{"formula": "Ca2Pt4Ge3", "sg": "Cmce", "xc": "ML-r²SCAN", "bulk modulus B [GPa]": 127}
{"formula": "C7H11N3O3", "sg": "P-1", "xc": "ML-r²SCAN+rVV10", "bulk modulus B [GPa]": 15.8}
{"formula": "CdCN2(11-20) [R-3m]/Ba2ZrO4(001) [I4/mmm] stack", "xc": "ML-r²SCAN+rVV10 with HSE06 band edges", "ΔEv (film relative to the substrate) [eV]": 0.69}
{"formula": "mercury cadmium oxide (HgCd2O3)", "sg": "R-3m", "case": "substitutional La on the Hg site", "xc": "ML-r²SCAN with HSE06 band edges", "remark": "further charges may be stable", "(+1/0) CTL above the VBM [eV]": 1.24}
{"formula": "ScC3Bi4", "sg": "P4/mmm", "xc": "ML-r²SCAN+rVV10", "formation energy per atom [eV atom⁻¹]": 0.02}
{"formula": "amorphous Ge26Sb4S43Te27", "xc": "ML-r²SCAN+rVV10", "remark": "a learned potential made the glass", "E [GPa]": 18.1}
{"formula": "cadmium beryllium telluride (Cd4BeTe5)", "sg": "R3m", "xc": "ML-r²SCAN+rVV10, averaged at 300 K", "avg. mh* [m0]": 0.65}
{"formula": "Al4Sn2MoSe2S8", "sg": "Aea2", "xc": "ML-r²SCAN+rVV10", "estimated bandgap [eV]": 1.20}
{"formula": "molybdenum ruthenium silicide (Mo24RuSi7)", "sg": "Im-3", "xc": "ML-r²SCAN", "formation energy per atom [eV atom⁻¹]": -0.26}
{"formula": "non-crystalline GaGeSe (atomic ratio Ga:Ge:Se = 24:26:50)", "xc": "ML-r²SCAN+rVV10", "remark": "a learned potential made the glass", "per-atom formation energy [eV atom⁻¹]": -0.34}
{"formula": "radium zinc arsenide (RaZn2As2)", "sg": "P-3m1", "case": "(10-11) face", "xc": "ML-r²SCAN", "IP [eV]": 3.39}
{"formula": "uranium cobalt germanide (UCo2Ge2)", "sg": "P4/nmm", "case": "(211) face", "xc": "ML-r²SCAN", "electron work function [eV]": 4.04}
{"formula": "scandium bromide (ScBr4)", "sg": "I4/m", "case": "Br_Sc + Sc_Br antisite pair, charge: 0", "xc": "ML-r²SCAN", "energy cost of swapping two nearby atoms [eV]": 2.91}
{"formula": "lutetium ruthenium oxide (LuRuO4)", "sg": "P21/c", "xc": "ML-r²SCAN", "mh* [m0]": 5.1}
{"formula": "LaTe4Au3O18", "sg": "Im-3m", "xc": "ML-r²SCAN", "modulus of rigidity [GPa]": 81}
{"formula": "strontium barium vanadium oxide (SrBa2V2O8)", "sg": "R-3", "case": "(01-12) face, from the bulk band edges", "xc": "ML-r²SCAN", "IP [eV]": 6.48}
{"formula": "ZnSn2O2(PO4)2 (101)", "sg": "Fdd2", "xc": "ML-r²SCAN", "IP [eV]": 7.61}
{"formula": "AmZnBiPtF11", "sg": "Ia-3", "xc": "ML-HSE06", "high-frequency dielectric constant": 2.85}
{"formula": "Cr3(PO4)4", "sg": "Cccm", "xc": "ML-r²SCAN+U", "unscreened plasma frequency [eV]": 0.73}
{"formula": "TiN(001)/Sn-terminated orthorhombic perovskite-structured SrSnO3(010) interface", "xc": "ML-r²SCAN+rVV10", "remark": "this method failed a lab check", "work of separation W_sep [J/m2]": 2.52}
{"formula": "rhodium silicide (Rh2Si5)", "sg": "I4/m", "xc": "ML-r²SCAN", "formation energy per atom [eV atom⁻¹]": -0.31}
{"formula": "Nd8Si2IrO19 (0001)", "sg": "R-3", "xc": "ML-r²SCAN", "specific surface energy [J/m2]": 0.90}
{"formula": "Y-Sc-Sn-Rh compound YScSn2Rh2", "sg": "P1", "xc": "ML-r²SCAN", "bulk modulus B [GPa]": 109}
{"formula": "lead zirconium oxide (PbZrO4)", "sg": "P2/c", "xc": "ML-PBE0", "remark": "without LO-TO splitting", "highest-frequency Γ mode without LO–TO splitting [cm-1]": 713}
{"formula": "Y3Sr2MnS8", "sg": "R-3m", "case": "(0001) surface", "xc": "ML-r²SCAN", "specific surface energy [J/m2]": 0.49}
{"formula": "ordered Si0.875Ge0.125S2O6 (10-10)", "sg": "P-6", "case": "from the bulk band edges", "xc": "ML-HSE06", "IP [eV]": 8.93}
{"formula": "Co-Ni-Pt compound Co2Ni3Pt", "sg": "R-3m", "case": "(01-15) face", "xc": "ML-r²SCAN", "specific surface energy [J/m2]": 2.09}
{"formula": "Ba2GeTiO6", "sg": "Fm-3m", "case": "substitutional Eu on the Ba site, in the growth that favours it most", "xc": "ML-r²SCAN with HSE06 band edges", "remark": "further charges may be stable", "defect formation energy with EF halfway between the VBM and CBM [eV]": 0.04}
{"formula": "lithium nickel chloride (Li2NiCl4)", "sg": "Cmmm", "xc": "ML-HSE06", "high-frequency dielectric constant": 3.07}
{"formula": "PtTe–1L-BiOCl interface", "xc": "ML-r²SCAN+rVV10 with HSE06 band edges", "remark": "this method failed a lab check", "barrier height ΦBn [eV]": 0.15}
{"formula": "AlGeO3", "sg": "P-31m", "case": "at 300 K", "xc": "ML-r²SCAN+rVV10", "lattice thermal conductivity κ_pure of isotopically pure material [W/(m K)]": 45}
{"formula": "yttrium bismuth selenide (YBiSe3)", "sg": "P21/m", "case": "substitutional F on the Se site", "xc": "an ML model of the study of a defect (r²SCAN+rVV10, against HSE06's band edges)", "remark": "further charges may be stable", "defect formation energy for a midgap Fermi level, minimized over the allowed atomic chemical potentials [eV]": 0.93}